# Estimates from a network trained on simulations for materials that may not exist

When GdHfAsO5 (space group C2/c) is calculated with ML-r²SCAN, the effective mass of a hole (m*h) is 1.85 m₀.
When BiV3O9 (space group P-6m2) is calculated with ML-HSE, the estimated Eg is 3.76 eV.
When Si20Na13.9Ca9.6O56.5 glass is calculated with ML-r2SCAN+rVV10 (remark: a learned potential made the glass), the per-atom formation energy is -2.91 eV atom⁻¹.
When BaSc2As2S (space group P4/mmm) is calculated with ML-r2SCAN+rVV10, the intraband plasma frequency is 2.36 eV.
We ran ML-HSE on interstitial Li in calcium selenide (space group Fm-3m) (remark: further charges may be stable) and found that its charge-state transition level (+1/0) referenced to the VBM is 2.96 eV.
We ran ML-r²SCAN on GaMg6Ag (space group P2/c) and found that its intraband plasma frequency is 5.98 eV.
We ran ML-HSE06+D3 on Mg2SbCl (space group R-3m) and found that its formation energy from the elements is -0.95 eV atom⁻¹.
We ran ML-r²SCAN on Nd5O4(TeO3)2F3 (space group C2/m) and found that its effective mass of electrons is 1.29 m₀.
When CaC2O4N4H6 (space group P21/c) is calculated with ML-r2SCAN+rVV10, the effective mass of a hole (m*h) is 6.3 m₀.
When Al0.1875Ga0.8125As/AlAs0.875P0.125 on GaP(001) is calculated with ML-HSE06 + SOC (remark: this method failed a lab check), the valence-band edge of Al0.1875Ga0.8125As above that of AlAs0.875P0.125 is 0.58 eV.
We ran ML-r²SCAN on the (110) surface of Li18Mg20In3Cu33Si4 (space group P-4) and found that its E_ads(H) from r2SCAN is -0.51 eV.
When Si20.5Al12.4Sc5.8O47.9N13.5 glass is calculated with an ML model of a learned potential, the mass density ρm is 2.81 g/cm^3.
When a-Sb77Te12Si11 is calculated with an ML model of a learned potential, the mass density ρm is 5.62 g/cm^3.
When the (010) surface of Li3AsSe4 (space group Pmn21) is calculated with ML-r2SCAN+rVV10, the valence band maximum below the vacuum level is 5.92 eV.
When a S interstitial in RaMnS2 (space group Cmcm) is calculated with ML-r2SCAN+rVV10 with HSE06 band edges (remark: further charges may be stable), the charge-state transition level (+1/0) referenced to the VBM is 0.38 eV.
When an In0.5Al0.0625Ga0.4375As/InAs1−xPx (x = 0.4375) heterostructure, coherently strained to (001)-oriented GaSb is calculated with ML-HSE06 + SOC (remark: this method failed a lab check), the conduction-band edge of InAs0.5625P0.4375 above that of In0.5Al0.0625Ga0.4375As is 0.06 eV.